Compound	Symmetry	Theory	Wavenumber of the most intense infrared band [cm^-1]
MgPo(PO4)2	P-1, No. 2	ML-DFT (r2SCAN)	1027
Ba2CaIn2As4	C2/m, No. 12	ML-r²SCAN+rVV10 and r²SCAN	163
dicesium pentasulfide	Cc, No. 9	ML-r²SCAN+rVV10 and r²SCAN	328
YbAt2	Pbca	ML-r²SCAN+rVV10 and r²SCAN	87
Po7O13	P-1	ML-r²SCAN+U and HSE06	274
Ag2GaBSe4	I-4, No. 82	ML-DFT (r2SCAN)	533
GeNi(SeO3)2	Cmc2_1, No. 36	ML-r²SCAN+U and HSE06	615
NaIn(IO3)4	Pca2_1, No. 29	ML-r²SCAN+rVV10 and r²SCAN	655
CsAlH4	Pnma	ML-DFT (r2SCAN)	1232
Mg2Rh2O5	Pbam, No. 55	ML-DFT (r2SCAN)	523
Co4Zr3TiO12	Pm	ML-DFT (r2SCAN)	371
Si3Ge4TeS4	P-1	ML-r²SCAN+rVV10 and PBEsol	413
Y3ONSe2	C2/m, No. 12	ML-DFT (r2SCAN)	440
La5Lu3O12	I2_12_12_1, No. 24	ML-DFT (r2SCAN)	258
V2Te2O9	P2_1/c, No. 14	ML-DFT (r2SCAN)	618
CaGeTe2	P4/mmm, No. 123	ML-r²SCAN+rVV10 and r²SCAN	50.0